A machine-learned model estimated all of the following values to approximate the stated functional; they are not calculations or measurements. Some random noise has been added.

Within ML-HSE06, the pair binding energy for substitutional Bi on the O site in the first coordination shell of the Br-on-O substitution in BeO (remark: all defects neutral) comes to about 2.9 eV.
Method: ML-HSE06; property: defect-pair binding energy; structure: the V_As defect paired with the Sc interstitial at nearest-neighbour distance in zinc-blende GaAs (remark: all defects neutral); value: 2.3 eV.
Q: What is the ML-HSE06 complex binding energy (sum of the two neutral formation energies minus that of the neutral pair) for interstitial Mn directly beside W on the Zn sublattice in crystalline InGaZnO4, with Ga and Zn ordered in rows? A: about 0.74 eV.
The entry for a single Sb atom replacing O immediately neighbouring O at an interstitial site in In2O3 (remark: all defects neutral) records the ML-HSE06 pairwise binding energy as 2.11 eV.
In the case of the La_In substitutional defect paired with Ge substituting for In at nearest-neighbour distance in crystalline InGaZnO4, with Ga and Zn ordered in rows, the neutral complex binding energy from ML-HSE06 is 0.8 eV.
At the ML-HSE06 level, the defect-pair binding energy for a single Cu interstitial and an extra Pd atom between lattice sites in adjacent positions in the zinc-blende GaAs lattice (remark: all defects neutral) is 1.1 eV.
Within ML-HSE06, the pairing energy (isolated neutral defects minus neutral pair, positive if bound) for an extra Au atom between lattice sites immediately neighbouring one vanadium atom in an interstitial position in BeO (P63mc) comes to 1.90 eV.
For the nearest-neighbour pair of one Li atom adsorbed on the sheet and a single Br atom replacing Se in monolayer WSe2, the binding energy (drop in energy from two distant neutral defects to one neutral pair) at the ML-HSE06 level of theory is 0.8 eV.
Question: For TiO2 (P42/mnm) containing one Nb atom in an interstitial position and substitutional C on the O site as nearest neighbours, what is the pair stabilization energy (energy saved by combining two neutral defects into a neutral complex) in ML-HSE06? Answer: 3.75 eV.
According to ML-HSE06, the binding energy for an interstitial Fe atom immediately neighbouring the Br_S substitutional defect in bulk 2H-WS2 (remark: all defects neutral) equals 0.0 eV.
This section concerns the Ag_i defect immediately neighbouring one Sb atom in place of a host O atom in orthorhombic Si2N2O, whose association energy (energy released on pairing, with all species neutral) in ML-HSE06 is 3.33 eV.
System: the nearest-neighbour pair of the Cr interstitial and a vacancy on the O sublattice in hexagonal La2O3; functional: ML-HSE06; pair binding energy (neutral charge states, negative if unbound): about 1.47 eV.
